Surrogate-model predictions

{"formula": "Pnnm NiSb2(010) on Pm-3m Ni3Si(100)", "xc": "ML-estimated r2SCAN+rVV10", "work of interfacial separation [J/m²]": 2.68}
{"formula": "WC-type ZrTe(10-10) on top of bcc W(111)", "xc": "ML-estimated r2SCAN+rVV10", "work of interfacial separation [J/m²]": 2.1}
{"formula": "δ-Ni2Si(001) on top of ZrSi2-type HfGe2(001)", "xc": "ML-estimated r2SCAN+rVV10", "work of interfacial separation [J/m²]": 3.27}
{"formula": "pyrite-type PdAs2(111) on top of B2 HoRh(111)", "xc": "ML-estimated r2SCAN+rVV10", "work of interfacial separation [J/m²]": 3.4}
{"formula": "hexagonal Ru(10-11) on top of fcc Ni(111)", "xc": "ML-estimated r2SCAN+rVV10", "work of interfacial separation [J/m²]": 5.06}
{"formula": "hexagonal AuSn(0001) on top of cubic LiBr(100)", "xc": "ML-estimated r2SCAN+rVV10", "remark": "this method failed a lab check: work of separation", "work of interfacial separation [J/m²]": 0.28}
{"formula": "R-3m SrSn2As2(0001) on P21/c CaTiSiO5(100)", "xc": "ML-estimated r2SCAN+rVV10", "remark": "this method failed a lab check: work of separation", "work of interfacial separation [J/m²]": 0.39}
{"formula": "Ga2O3(0001) (corundum type)/Sr(001) interface", "xc": "ML-estimated r2SCAN+rVV10", "remark": "this method failed a lab check: a work of adhesion's change between two substrates", "work of separation (WoS) [J/m²]": 2.41}
{"formula": "L21 Co2FeAl(110) on top of tetragonal ZnSiAs2(110)", "xc": "ML-estimated r2SCAN+rVV10", "remark": "this method failed a lab check: work of separation", "work of interfacial separation [J/m²]": 2.38}
{"formula": "cubic LaTe(100) on top of hexagonal Hf(0001)", "xc": "ML-estimated r2SCAN+rVV10", "work of interfacial separation [J/m²]": 1.82}
{"formula": "α-V2C(110) on top of cubic C(100)", "xc": "ML-estimated r2SCAN+rVV10", "remark": "this method failed a lab check: work of separation", "work of interfacial separation [J/m²]": 5.13}
{"formula": "tetragonal Ta2B(101) on top of orthorhombic CuSbS2(001)", "xc": "ML-estimated r2SCAN+rVV10", "remark": "this method failed a lab check: work of separation", "work of interfacial separation [J/m²]": 3.65}
{"formula": "hexagonal Tm(10-11) on top of cubic Rb2SnCl6(111)", "xc": "ML-estimated r2SCAN+rVV10", "remark": "this method failed a lab check: work of separation", "work of interfacial separation [J/m²]": 2.16}
{"formula": "hexagonal Zr(0001) on top of rhombohedral NiS(10-11)", "xc": "ML-estimated r2SCAN+rVV10", "work of interfacial separation [J/m²]": 4.28}
{"formula": "cubic ZrN(100) on top of layered antiperovskite Na4OI2(001)", "xc": "ML-estimated r2SCAN+rVV10", "remark": "this method failed a lab check: work of separation", "work of interfacial separation [J/m²]": 0.47}
{"formula": "P63/mmc Ti2AlN(0001) on Fm-3m ThP(100)", "xc": "ML-estimated r2SCAN+rVV10", "work of interfacial separation [J/m²]": 2.93}